Crystal & Space group & System & Theory & Remark & Result \\
\hline
(100) monoclinic Cs$_6$AlSb$_3$ surface & P2$_1$/m & - & ML-r2SCAN+rVV10 & - & estimated band gap energy at the crystal face 0.69 eV \\
orthorhombic Ba$_3$SiO$_4$(O$_2$) & F222 & at a temperature of 300 K & ML-DFT (r2SCAN) & - & κ$_L$ at 100 nm grain size 0.80 W/(m·K) \\
monoclinic K$_2$Co$_3$V$_2$S$_8$(SH)$_2$ & C2/m & - & ML-r2SCAN+U & - & vibrational Helmholtz energy A$_{vib}$ at 1000 K -279 meV atom⁻¹ \\
monoclinic Zr$_3$Cu$_4$Tc$_3$W$_2$O$_{20}$ & P2$_1$/c & - & ML-r2SCAN+U & - & estimated direct band gap 0.88 eV \\
tetragonal BaYTeSeCl & P4/mmm & - & ML-r2SCAN+rVV10 & - & maximum phonon gap 34 cm⁻¹ \\
CaGeCuO₄ & I4mm, no. 107 & - & ML-r2SCAN shifted to the HSE06 gap & - & estimated absorption edge offset above E$_g$ 0.202 eV \\
KZn₂(BO₃)Cl₂ & R32 & - & ML-DFT (r2SCAN) & - & k²_max (thickness-shear mode) 1.8 % \\
hexagonal YB$_2$(10-10)/triclinic Mg$_2$V$_2$O$_7$(001) & - & - & ML-r2SCAN+rVV10 with HSE06 band edges & this method failed a lab check & E$_F$ − E$_v$ at the interface 3.76 eV \\